# A fitted model's guesses for real and hypothetical materials

[ML-r2SCAN meta-GGA] Ca3AlGe4RhAu4 [I4/mmm], (101) surface plane: workfunction = 3.65 eV
[ML-r²SCAN with HSE06's shift] amorphous Ge29Si28Se43 (remark: a learned potential made the glass; this method failed a lab check): estimated E_Tauc = 1.16 eV
[ML-r2SCAN meta-GGA] Ga2AsP(110)/TiIr3 interface: interfacial energy per unit area (γ_int) = 0.66 J/m²
[ML-r²SCAN on a learned potential's paths] dysprosium vanadate [I41/amd], vacancy-mediated dysprosium self-diffusion, ion charge: 3, path: the easiest: diffusion barrier = 2.49 eV